Surrogate-model predictions

1. Fm-3m KH (110)/F-43m GaP (100) interface: ML-predicted r2SCAN+rVV10 work of separation 1.3 J/m2
2. P6/mmm NbAu2(10-10) on Pm-3m YMg(111): ML-predicted r2SCAN+rVV10 work of separation 3.9 J/m2
3. Pt(111) on Ti-ended CaTiO3(010) (orthorhombic perovskite structure): ML-predicted r2SCAN+rVV10 (remark: this method failed a lab check: a work of adhesion's change between two substrates) work of separation 1.4 J/m2
4. Ibam SiSe$_2$ (010)/Immm Li$_2$PdO$_2$ (001) interface: ML-predicted r2SCAN+rVV10 work of separation 0.3 J/m2
5. R-3m Bi$_2$Te$_2$S (0001)/I-42d CdSnAs$_2$ (110) interface: ML-predicted r2SCAN+rVV10 work of separation 0.2 J/m2
6. I4/mcm Mo$_2$B (101)/P3$_2$21 SiO$_2$ (10-10) interface: ML-predicted r2SCAN+rVV10 (remark: this method failed a lab check: work of separation) work of separation 2.9 J/m2
7. KErS2(10-14) with a BaNiO3(10-10) overlayer: ML-predicted r2SCAN+rVV10 work of separation 0.6 J/m2
8. Ta (110) on top of W$_2$C (101): ML-predicted r2SCAN+rVV10 (remark: this method has passed no lab check, and failed one on pairs that react) work of separation 5.1 J/m2
9. P4/mmm CoPt(001) on P21/c HfO2(10-1): ML-predicted r2SCAN+rVV10 (remark: this method failed a lab check: work of separation) work of separation 1.7 J/m2
10. Pm-3m LaZn (110)/P-3m1 SiTe$_2$ (01-11) interface: ML-predicted r2SCAN+rVV10 work of separation 2 J/m2
11. Im-3m Fe (110)/Fm-3m Ca (111) interface: ML-predicted r2SCAN+rVV10 work of separation 2.6 J/m2
12. Fm-3m TbN(100) on P213 RuSi(100): ML-predicted r2SCAN+rVV10 work of separation 2.8 J/m2
13. Pm-3m PaIr3(111) on Imma BaAg2(011): ML-predicted r2SCAN+rVV10 work of separation 2.1 J/m2
14. Fm-3m Au (100)/F-43m AlP (100) interface: ML-predicted r2SCAN+rVV10 (remark: this method failed a lab check: work of separation) work of separation 1.8 J/m2
15. P6$_3$/mmc Ti$_3$Al (0001)/Im-3m Nb (100) interface: ML-predicted r2SCAN+rVV10 work of separation 3.9 J/m2
16. F-43m TmNiSb (100)/F-43m CdTe (100) interface: ML-predicted r2SCAN+rVV10 work of separation 1.5 J/m2